Surrogate-model predictions

## P63/mmc WB2(0001) on P42/mnm MnF2(100)
surrogate r2SCAN+rVV10 results
remark: this method failed a lab check: work of separation
work of separation: 1.84 J/m²

## rock-salt MgO(100)/cubic PbTe(100) interface
surrogate r2SCAN+rVV10 results
work of separation: 0.38 J/m²

## F-43m ZnS(110) on Fm-3m KF(100)
surrogate r2SCAN+rVV10 results
work of separation: 0.26 J/m²

## I4/mmm Pa(110) on P6422 TaSi2(0001)
surrogate r2SCAN+rVV10 results
work of separation: 3.86 J/m²

## CsCl-type LiTl(110)/hexagonal Co(0001) interface
surrogate r2SCAN+rVV10 results
work of separation: 2.18 J/m²

## hexagonal TaB2(10-12)/chalcopyrite ZnSnSb2(100) interface
surrogate r2SCAN+rVV10 results
remark: this method failed a lab check: work of separation
work of separation: 1.88 J/m²

## I4/mmm Ba2PbO4(112) on Cmce LaOS(110)
surrogate r2SCAN+rVV10 results
work of separation: 1.77 J/m²

## tetragonal MnPd(101)/hcp Lu(10-11) interface
surrogate r2SCAN+rVV10 results
work of separation: 3.4 J/m²

## orthorhombic PtGe2(101)/fluorite-type NiSi2(111) interface
surrogate r2SCAN+rVV10 results
work of separation: 2.1 J/m²

## rutile IrO2(101)/hexagonal C(0001) interface
surrogate r2SCAN+rVV10 results
work of separation: 0.4 J/m²

## hexagonal Cr2AlC(10-10)/cubic LiCl(100) interface
surrogate r2SCAN+rVV10 results
remark: this method failed a lab check: work of separation
work of separation: 0.24 J/m²

## hexagonal Re(10-10)/tetragonal BaTe3(100) interface
surrogate r2SCAN+rVV10 results
remark: this method failed a lab check: work of separation
work of separation: 2.4 J/m²

## cubic BeS(110)/cubic OsSi(110) interface
surrogate r2SCAN+rVV10 results
work of separation: 1.56 J/m²

## hexagonal Ta2GaC(0001)/thortveitite-type In2Si2O7(110) interface
surrogate r2SCAN+rVV10 results
remark: this method failed a lab check: work of separation
work of separation: 2.87 J/m²

## C15 YPt2(110)/CsCl-type YbIn(110) interface
surrogate r2SCAN+rVV10 results
work of separation: 3.01 J/m²

## Pm-3m RbCaF3(100) on Pm-3m SrTiO3(100)
surrogate r2SCAN+rVV10 results
work of separation: 1.06 J/m²